Estimated by a model fitted to DFT

{"compound": "AlN (aluminium nitride)", "system": "Mg_Al-N_i complex", "method": "ML-HSE06", "pairing energy for neutral pair from neutral constituents (positive means attraction) [eV]": 2.57}
{"compound": "GaN", "space_group": "P63mc", "system": "Co migration by the interstitial mechanism, wurtzite, charge +3", "method": "ML-r²SCAN", "migration barrier [eV]": 2.14}
{"compound": "cassiterite (tin(IV) oxide)", "system": "Mg_Sn-Mg_Sn complex", "method": "estimated HSE06", "pairing energy for (Mg_Sn-Mg_Sn)⁰ formed from Mg_Sn⁰ + Mg_Sn⁰ (positive means attraction) [eV]": 1.73}
{"compound": "beta-carborundum", "system": "S incorporated on the C sublattice adjacent to vanadium incorporated on the C sublattice", "method": "estimated HSE06", "pairing energy for E_F at the VBM (positive means attraction) [eV]": -0.89}
{"compound": "monoclinic zirconium oxide", "system": "N_O-Cu_i complex", "method": "estimated HSE06", "remark": "shallow levels aren't counted", "(+/4+) transition level above the valence band [eV]": 1.37}
{"compound": "anatase titanium(IV) oxide", "system": "Al_Ti-F_i complex", "method": "ML-HSE06", "remark": "shallow levels aren't counted", "(-/0) acceptor level above the valence band [eV]": 1.19}
{"compound": "monoclinic hafnium dioxide", "system": "migration of the Fe interstitial, net charge 0", "method": "ML-r²SCAN", "migration barrier [eV]": 2.34}
{"compound": "Si (elemental silicon)", "system": "Au_Si-Pt_Si complex", "method": "ML-HSE06", "pairing energy for neutral pair from neutral constituents (positive means attraction) [eV]": 1.48}
{"compound": "β-gallia", "system": "migration of the Pd interstitial, triply positive", "method": "ML-predicted r²SCAN", "migration barrier [eV]": 0.9}
{"compound": "h-boron nitride", "system": "La_B-Sb_B complex", "method": "surrogate HSE06", "remark": "shallow levels aren't counted", "(0/+) donor level above the valence band [eV]": 2.61}
{"compound": "Sc2O3", "space_group": "Ia-3", "system": "Mn migration by the vacancy mechanism, bixbyite, on Sc's site, paired with a vacancy of Sc, charge -2", "method": "estimated HSE06", "migration barrier [eV]": 2.7}
{"compound": "sapphire (aluminium oxide)", "system": "Cd_Al-Sr_Al complex", "method": "ML-estimated HSE06", "remark": "shallow levels aren't counted", "(-/0) acceptor level above the valence band [eV]": 1.31}